The numbers that follow are not calculations or measurements: all are machine-learned estimates of what the specified method would give. Some random noise has been added.

In this work, the dopant segregation energy (best interface site relative to the semiconductor interior, negative if the interface is preferred) for a substitutional Al atom at the Si(111) face beneath a layer of RhSn (relaxed from COD 1538742) (remark: an idealized interface) at the surrogate r2SCAN level is about -1.5 eV.
The table lists the surrogate r2SCAN solute segregation energy (energy with the dopant at its preferred interface site less that with it in the semiconductor) for the YGe/Ge(001) interface with a single N interstitial (remark: an idealized interface) as -2.6 eV.
For the segregation energy per dopant atom for a substitutional S atom at the junction of Ag and Ge(110) (remark: an idealized interface), the surrogate r2SCAN value is about -2.2 eV.
Q: What is the surrogate r2SCAN solute segregation energy (energy with the dopant at its preferred interface site less that with it in the semiconductor) for interstitial Pt at the buried interface of ErZn12-covered SiGe(110) (remark: an idealized interface)? A: -2.9 eV.
With the surrogate r2SCAN functional, the solute segregation energy (energy with the dopant at its preferred interface site less that with it in the semiconductor) for the Au interstitial placed at the LaH2 (relaxed from COD 1538926)-on-Si(111) interface (remark: an idealized interface) works out to about -1.72 eV.
For the energy of segregation (dopant at the optimal interface site minus dopant in the semiconductor) of one C atom in an interstitial position where Ca meets Si(001) (remark: an idealized interface), surrogate r2SCAN yields -3.0 eV.
The segregation energy per dopant atom obtained with surrogate r2SCAN for the Mg_Si substitutional defect at the interface of CaSi (CrB type) on Si(110) (remark: an idealized interface) is about -2.0 eV.
Within surrogate r2SCAN, the segregation energy (dopant energy at the best interface site minus that inside the semiconductor) for an interface between Nb5Si3 and Ge(001) containing an extra vanadium atom between lattice sites (remark: an idealized interface) comes to -3.6 eV.
We report the surrogate r2SCAN segregation energy (negative when the best interface site is more stable than a site inside the semiconductor) for a substitutional Be atom at the SiGe(001) face beneath a layer of ZrNi2Ga (remark: an idealized interface) as -1.3 eV.
